Machine-learning estimates, not calculations

When a complex of an As substitutional and a Ga substitutional in diamond (carbon) is calculated with surrogate HSE06 (remark: shallow levels aren't counted), the transition level above valence band (+1/0) is 0.93 eV.
When Hf on O's site next to In on Hf's site in monoclinic HfO2 in P21/c is calculated with ML-estimated HSE06 (remark: shallow levels aren't counted), the transition level above valence band (+1/0) is 3.92 eV.
When a complex of K replacing In and Te replacing P in ZB indium(III) phosphide is calculated with estimated HSE06 (remark: shallow levels aren't counted), the transition level above valence band (0/-1) is 0.29 eV.
When a complex of an Al monovacancy and a Fe interstitial in θ-aluminum oxide is calculated with surrogate HSE06 (remark: shallow levels aren't counted), the transition level above valence band (-1/-2) is 3.46 eV.
We ran surrogate HSE06 on a complex of As replacing Ce and an O monovacancy in fluorite cerium dioxide (remark: shallow levels aren't counted) and found that its transition level above valence band (+3/+1) is 2.3 eV.
When a complex of As replacing N and Re replacing Al in 2H-aluminum nitride is calculated with ML-predicted HSE06 (remark: shallow levels aren't counted), the transition level above valence band (0/-1) is 4.52 eV.
We ran estimated HSE06 on Hf on Al's site next to Sb on Al's site in rhombohedral LaAlO3 in R-3c (remark: shallow levels aren't counted) and found that its transition level above valence band (+1/0) is 5.31 eV.
When a complex of a Te substitutional and a Fe interstitial in diamond cubic silicon is calculated with ML-predicted HSE06 (remark: shallow levels aren't counted), the transition level above valence band (+2/+1) is 0.56 eV.
We ran ML-HSE06 on a complex of La replacing Mg and Zr replacing Mg in periclase (magnesia) (remark: shallow levels aren't counted) and found that its transition level above valence band (+2/+1) is 4.93 eV.
We ran ML-HSE06 on a complex of In replacing Y and Lu replacing Y in cubic yttria in Ia-3, no. 206 (remark: shallow levels aren't counted) and found that its transition level above valence band (0/-1) is 5.25 eV.
We ran estimated HSE06 on a complex of Be replacing Ge and Fe replacing Ge in zincblende SiGe (alloy in an ordered configuration) (remark: shallow levels aren't counted) and found that its transition level above valence band (-1/-2) is 0.74 eV.
When a complex of a C interstitial and a H interstitial in bixbyite indium(III) oxide is calculated with ML-estimated HSE06 (remark: shallow levels aren't counted), the transition level above valence band (+3/+1) is 1.82 eV.
We ran estimated HSE06 on a complex of Hf replacing Ti and N replacing O in anatase titania in I4$_{1}$/amd, no. 141 (remark: shallow levels aren't counted) and found that its transition level above valence band (+7/+5) is 1.4 eV.
When a complex of Li replacing Ga and a Ga monovacancy in hexagonal gallium(III) nitride is calculated with ML-estimated HSE06 (remark: shallow levels aren't counted), the transition level above valence band (+1/0) is 0.72 eV.
When a complex of Al replacing Hf and Sc replacing Si in hafnium orthosilicate in I4$_{1}$/amd, no. 141 is calculated with ML-HSE06 (remark: shallow levels aren't counted), the transition level above valence band (+1/0) is 0.34 eV.
We ran ML-estimated HSE06 on a complex of a Be interstitial and a H interstitial in monoclinic zirconium dioxide in P2$_{1}$/c, no. 14 (remark: shallow levels aren't counted) and found that its transition level above valence band (+1/-1) is 4.71 eV.
When a complex of As replacing Ti and Sc replacing Ti in tetragonal STO is calculated with ML-predicted HSE06 (remark: shallow levels aren't counted), the transition level above valence band (0/-2) is 3 eV.
We ran ML-predicted HSE06 on a complex of C replacing Ga and Y replacing Ga in cubic gallium(III) phosphide (remark: shallow levels aren't counted) and found that its transition level above valence band (+1/0) is 1.52 eV.
When a complex of Na replacing B and Sr replacing B in h-boron nitride is calculated with ML-HSE06 (remark: shallow levels aren't counted), the transition level above valence band (+1/0) is 1.66 eV.
We ran surrogate HSE06 on a complex of Be replacing Sn and a Sn monovacancy in tetragonal rutile stannic oxide (remark: shallow levels aren't counted) and found that its transition level above valence band (-1/-2) is 1.87 eV.
We ran ML-estimated HSE06 on a complex of Y replacing Si and a H interstitial in alpha-quartz silicon dioxide (remark: shallow levels aren't counted) and found that its transition level above valence band (+2/+1) is 0.21 eV.
When Pt on C's site next to Ti on Si's site in 4H-SiC in P63mc is calculated with ML-predicted HSE06 (remark: shallow levels aren't counted), the transition level above valence band (-1/-2) is 2.97 eV.
When a complex of Sn replacing Ga and W replacing Ga in β-gallium(III) oxide is calculated with ML-predicted HSE06 (remark: shallow levels aren't counted), the transition level above valence band (+2/+1) is 3.23 eV.
When a complex of Cd replacing In and the O self-interstitial in IGZO in P2/m, no. 10 (alloy in an ordered configuration) is calculated with ML-predicted HSE06 (remark: shallow levels aren't counted), the transition level above valence band (0/-1) is 1.42 eV.
We ran ML-estimated HSE06 on Ga on O's site next to Te on O's site in wurtzite ZnO in P63mc (remark: shallow levels aren't counted) and found that its transition level above valence band (+3/+1) is 0.98 eV.
We ran ML-HSE06 on a complex of a Cu interstitial and a Cu interstitial in germanium-I (remark: shallow levels aren't counted) and found that its transition level above valence band (+2/0) is 0.66 eV.
When a complex of S replacing F and W replacing Ca in fluorite calcium fluoride is calculated with estimated HSE06 (remark: shallow levels aren't counted), the transition level above valence band (0/-1) is 7.18 eV.
We ran ML-estimated HSE06 on Ba on Ge's site next to Hf on Ge's site in rutile GeO2 in P42/mnm (remark: shallow levels aren't counted) and found that its transition level above valence band (-1/-2) is 1.7 eV.
When a complex of La replacing In and W replacing In in CuAu-I ordered InGaAs$_{2}$ (alloy in an ordered configuration) is calculated with surrogate HSE06 (remark: shallow levels aren't counted), the transition level above valence band (+2/+1) is 0.22 eV.
We ran surrogate HSE06 on Si on La's site next to Sn on La's site in hexagonal La2O3 in P-3m1 (remark: shallow levels aren't counted) and found that its transition level above valence band (+2/0) is 3.51 eV.
When a complex of Li replacing Hf and Sr replacing Hf in HZO in Pc, no. 7 (alloy in an ordered configuration) is calculated with ML-predicted HSE06 (remark: shallow levels aren't counted), the transition level above valence band (0/-1) is 1.11 eV.
We ran ML-HSE06 on a complex of La replacing W and Se replacing S in 2H-tungsten disulphide in P6$_{3}$/mmc, no. 194 (remark: shallow levels aren't counted) and found that its transition level above valence band (+1/0) is 0.12 eV.